Estimates, from a fitted model

For each compound: ML-estimated band gap [eV]; ML-estimated enthalpy of formation [eV atom⁻¹]; ML-estimated incompressibility [GPa]; ML-estimated static dielectric constant
Zn0.75In2.016Al0.084Ag0.2Se4: 1.61, -0.68, 38.1, 10.9
NaBaCO3F: 6.21, -2.61, 51, 11.4
RbNiSnSe3: 0.85, -0.68, 23.4, 13.4
potassium hexachlorotantalate(V) (KTaCl6): 3.53, -1.74, 10.6, 7.2
HoAsTe: 0.58, -1.29, 77, 23.4
Cu0.378Ag0.042Bi2Se3: 0.64, -0.32, 42.7, 54
Ba2CoPO6: 2.30, -2.72, 88, 12.1
HfRb4Se4: 2.84, -1.50, 16.6, 6.6